Machine-learning estimates, not calculations

Task: estimate the ML-predicted r2SCAN+rVV10 result for R-3m As(0001) on R-3c Ga2O3(0001) (remark: this method failed a lab check: work of separation).
Answer: separation work 0.44 J/m^2

Q: What does ML-predicted r2SCAN+rVV10 give for MgAu(110) (Pm-3m) on top of ZrSi2(010) (Cmcm)?
A: The separation work is 2.2 J/m^2.

Q: What does ML-predicted r2SCAN+rVV10 give for Pnma MoGe2(001) on P63/m Ti3Se4(10-10)?
A: The separation work is 1.76 J/m^2.

Q: What does ML-predicted r2SCAN+rVV10 give for PrCd(110) (Pm-3m) on top of BaTe3(100) (P-421m) (remark: this method failed a lab check: work of separation)?
A: The separation work is 1.82 J/m^2.

Task: estimate the ML-predicted r2SCAN+rVV10 result for K2Se3(110) (Cmc21) on top of Ag2BaS2(0001) (P-3m1).
Answer: separation work 0.45 J/m^2

Q: What does ML-predicted r2SCAN+rVV10 give for Fm-3m DyH2(111) on Fm-3m NbC(100)?
A: The separation work is 2.03 J/m^2.

Q: What does ML-predicted r2SCAN+rVV10 give for Pm-3m NdZn(111) on R-3m NaErS2(0001) (remark: this method failed a lab check: work of separation)?
A: The separation work is 1.33 J/m^2.

Q: What does ML-predicted r2SCAN+rVV10 give for Co(111) (Fm-3m) on top of CdS(0001)B (P63mc) (remark: this method failed a lab check: work of separation)?
A: The separation work is 2.17 J/m^2.

Q: What does ML-predicted r2SCAN+rVV10 give for Ca3WO6(10-1) (P21/c) on top of ZnGa2O4(110) (Fd-3m)?
A: The separation work is 2.42 J/m^2.

Task: estimate the ML-predicted r2SCAN+rVV10 result for Mo(100) (Im-3m) on top of SrSn(111) (Cmcm).
Answer: separation work 2.18 J/m^2

Task: estimate the ML-predicted r2SCAN+rVV10 result for diamond-structured C(001) covered by Y(0001) (remark: this method failed its lab check).
Answer: ideal work of separation (W_sep) 4.32 J/m^2

Task: estimate the ML-predicted r2SCAN+rVV10 result for Cu2S(102) (P43212) on top of ThO2(111) (Fm-3m).
Answer: separation work 0.88 J/m^2

Q: What does ML-predicted r2SCAN+rVV10 give for Cmcm ScGe(001) on P63/mmc Ta2GaC(0001)?
A: The separation work is 3.48 J/m^2.

Q: What does ML-predicted r2SCAN+rVV10 give for I4/mmm Gd2BiO2(001) on Fm-3m TiN(100)?
A: The separation work is 2.03 J/m^2.

Task: estimate the ML-predicted r2SCAN+rVV10 result for MoSi2(101) covered by Nb(110) (remark: this method has passed no lab check, and failed one on pairs that react).
Answer: ideal work of separation (W_sep) 4.2 J/m^2

Q: What does ML-predicted r2SCAN+rVV10 give for V(111) (Im-3m) on top of CaAg(111) (Cmcm)?
A: The separation work is 2.2 J/m^2.

Task: estimate the ML-predicted r2SCAN+rVV10 result for Cmcm VB(010) on I4/mcm Ta2Si(101).
Answer: separation work 5.25 J/m^2

Task: estimate the ML-predicted r2SCAN+rVV10 result for MgAl2Se4(0001) (R-3m) on top of YOF(01-12) (R-3m).
Answer: separation work 0.4 J/m^2

Task: estimate the ML-predicted r2SCAN+rVV10 result for ZnAl2Se4(001) (I-4) on top of Si(100) (Fd-3m).
Answer: separation work 0.89 J/m^2

Task: estimate the ML-predicted r2SCAN+rVV10 result for PrMg2(111) (Fd-3m) on top of SrMg(111) (Pm-3m).
Answer: separation work 1.61 J/m^2

Task: estimate the ML-predicted r2SCAN+rVV10 result for P6/mmm SrPd5(10-10) on R-3m PtCoO2(01-12).
Answer: separation work 1.95 J/m^2

Task: estimate the ML-predicted r2SCAN+rVV10 result for LaZn(110) (Pm-3m) on top of RuAl(100) (Pm-3m).
Answer: separation work 4.37 J/m^2

Q: What does ML-predicted r2SCAN+rVV10 give for Cr(111) (Im-3m) on top of BaWO4(101) (I41/a) (remark: this method failed a lab check: work of separation)?
A: The separation work is 0.8 J/m^2.

Q: What does ML-predicted r2SCAN+rVV10 give for CuZn(110) on Sn-ended SrSnO3(010) (orthorhombic perovskite structure) (remark: this method failed a lab check: a work of adhesion's change between two substrates)?
A: The ideal work of separation (W_sep) is 1.56 J/m^2.

Q: What does ML-predicted r2SCAN+rVV10 give for Pd4Se(100) (P-421c) on top of Ti3AlN(110) (Pm-3m)?
A: The separation work is 5.32 J/m^2.

Q: What does ML-predicted r2SCAN+rVV10 give for R-3m Pt2Te3(0001) on F-43m GaAs(111)B (remark: this method failed a lab check: work of separation)?
A: The separation work is 0.44 J/m^2.

Q: What does ML-predicted r2SCAN+rVV10 give for SrZrN2(10-14) (R-3m) on top of NiF2(100) (P42/mnm)?
A: The separation work is 0.82 J/m^2.

Task: estimate the ML-predicted r2SCAN+rVV10 result for AuZn(110) (Pm-3m) on top of TiSe(10-10) (P63/mmc).
Answer: separation work 1 J/m^2

Task: estimate the ML-predicted r2SCAN+rVV10 result for Hf3Al3C5(0001) (P63/mmc) on top of Nb5Si3(101) (I4/mcm).
Answer: separation work 3.04 J/m^2

Q: What does ML-predicted r2SCAN+rVV10 give for Nb2Se9(001) (P-1) on top of CuRhO2(01-12) (R-3m)?
A: The separation work is 1.57 J/m^2.

Q: What does ML-predicted r2SCAN+rVV10 give for Cmcm Fe3Al2Si4(010) on P63/mmc Mg(10-11)?
A: The separation work is 2.05 J/m^2.

Q: What does ML-predicted r2SCAN+rVV10 give for Ti3O(10-10) (P-31c) on top of LaPb3(100) (Pm-3m)?
A: The separation work is 2.51 J/m^2.